Surrogate-model predictions

2H-WSe2, nearest-neighbour pair of Mo occupying one W site and Sn occupying one W site by estimated HSE06 → fixed-charge binding energy (q = -2) -0.19 eV
theta-Al2O3, first-neighbour pair formed by the O vacancy and the Li interstitial by estimated HSE06 → energy released by the reaction v_O(-1) + Li_i(+1) → v_O–Li_i(0) 1.68 eV
4H-SiC, Na atom at an interstitial site paired with a Si interstitial by surrogate HSE06 (remark: shallow levels aren't counted) → transition level for 0/-1 relative to the VBM 2.39 eV
β-Si3N4, K at an interstitial site immediately neighbouring one Sr atom in place of a host Si atom by estimated HSE06 → binding energy (positive if they attract) (Sr_Si(-1) + K_i(+1) → Sr_Si–K_i(0)) 1.29 eV
HfZrO4 [Pc], Be on Hf's site next to I on O's site, an ordered alloy by ML-estimated HSE06 → binding energy (positive if they attract) (Be_Hf(0) + I_O(+3) → Be_Hf–I_O(+3)) 4.04 eV
diamond cubic Si [Fd-3m], complex of N in place of one Si atom and a Si interstitial by ML-estimated HSE06 (remark: shallow levels aren't counted) → transition level above valence band (+1/-1) 0.66 eV
β-Ga2O3, B_Ga-Na_Ga complex by ML-estimated HSE06 (remark: shallow levels aren't counted) → +2/+1 level relative to the VBM 0.38 eV
α-quartz GeO2 [P3121], sodium at a germanium site next to a missing germanium atom by ML-HSE06 → complex binding energy, Na_Ge(0) + v_Ge(0) → Na_Ge–v_Ge(0) 3.62 eV
cuprite Cu2O, interstitial vanadium atom neighboring Cl replacing O by ML-predicted DFT-HSE06 → binding energy (positive if they attract) (Fermi level at mid-gap) 0.66 eV
monoclinic HfO2, Ca_Hf-Re_Hf complex by ML-estimated HSE06 (remark: shallow levels aren't counted) → -3/-4 level relative to the VBM 5.61 eV
zinc-blende GaSb, interstitially diffusing La in the +3 charge state by ML-estimated HSE06 → migration barrier 1.4 eV
wurtzite AlN, substitutional Mn on the Al site immediately neighbouring Zn occupying one Al site by ML-HSE06 → neutral complex dissociation energy 1.13 eV
bulk 2H-MoS2, Bi on interstitial sites [+1] by ML-estimated r2SCAN → migration barrier 1.26 eV
rhombohedral LaAlO3, nearest-neighbour configuration of a single C atom replacing O and Ge at a site normally held by Al by surrogate HSE06 (remark: shallow levels aren't counted) → location of ε(0/-1) above the valence band edge 3.17 eV
bixbyite Y2O3, Sc(i) carrying total charge +3 by surrogate HSE06 → kinetic barrier to long-range diffusion 1.74 eV
germanium, vacancy-assisted I on Ge sites (with V_Ge) [+1] by ML-r2SCAN → migration enthalpy 1.47 eV
bixbyite In2O3, complex of a single Sr atom replacing In and one Ti atom in place of a host In atom at nearest-neighbour separation by estimated HSE06 → stabilization energy of the pair in Sr_In(0) + Ti_In(+1) → Sr_In–Ti_In(+1) 0.42 eV
zircon-type ZrSiO4, As_Si-Hf_Zr complex by ML-HSE06 (remark: shallow levels aren't counted) → ε(+1/-1) above the valence band maximum 4.48 eV
zinc-blende GaAs [F-43m], Sc occupying one Ga site and the O-on-As substitution on neighbouring sites by ML-estimated HSE06 → binding energy for E_F pinned at the valence band's top 0.75 eV
low quartz (SiO2), Te at an O site beside Ba at a Si site by surrogate HSE06 → binding energy (positive if they attract) (Ba_Si(0) + Te_O(0) → Ba_Si–Te_O(0)) 4.45 eV
wurtzite GaN [P63mc], Sn on the Ga site paired with substitutional Ta on the Ga sublattice by ML-HSE06 (remark: shallow levels aren't counted) → thermodynamic charge transition level (+3/+2) from the valence band 2.03 eV
C [Fd-3m], complex of substitutional Si on the C site and F at an interstitial site at nearest-neighbour separation by ML-estimated HSE06 → binding energy of the pair in charge state 0 0.55 eV
InGaZnO4 [P2/m], complex of In replacing an O atom and Y on the Zn site, an ordered alloy by ML-predicted HSE06 (remark: shallow levels aren't counted) → transition level above valence band (+6/+4) 0.66 eV
monoclinic ZrO2, Y on the Zr sublattice directly beside Li at a site normally held by Zr by ML-estimated HSE06 (remark: shallow levels aren't counted) → thermodynamic 0/-1 level above the valence band 1.13 eV